Formula & Space group & Theory & Remark & Predicted bandgap [eV] \\
\hline
In1 N2 Y1 & Pna2$_{1}$ & ML-HSE06 hybrid DFT & - & 2.5 \\
O4 Sb2 Sr1 & C2/m & ML-HSE06 hybrid DFT & - & 3.9 \\
Ca1 Mn4 O12 Tb3 & Cmmm & ML-HSE06 hybrid DFT & 4f levels left out & 0.0 \\
Cl1 F1 H1 Tl1 & Ima2 & ML-HSE06 with spin-orbit coupling & - & 3.8 \\